ML estimates for real and hypothetical materials.

ML-r2SCAN run on α-Ga₂O₃(0001)–Ta interface finished: interface energy = -1.95 J/m²
ML-r²SCAN+rVV10 run on Sc₆Tl₂O (101) surface (#14) finished: surface energy = 1.38 J/m2
ML-r2SCAN run on Ba₄Pd₂Cu (#8) finished: predicted band gap = 0.00 eV
ML-HSE06 + SOC run on GaAs₀.₅Sb₀.₅/AlAs₀.₃₁₂₅P₀.₆₈₇₅ interface, (001) orientation, at the in-plane lattice constant of GaSb (remark: this method failed a lab check) finished: electron barrier from the first layer into the second = 0.04 eV
ML-r²SCAN+U run on Ca5Cr3O13 (P1) finished: mean electron effective mass = 17.5 m_e
ML-DD-RSH-CAM run on CdGeP2 (I-42d), P vacancy (remark: further charges may be stable) finished: transition level above valence band (+1/0) = 0.50 eV
ML-r2SCAN run on RaTiSe₃ (001) surface (#62) finished: ionization energy = 4.98 eV
ML-r2SCAN run on Sc6Hf4C8Se (I-42d) finished: shear modulus = 121 GPa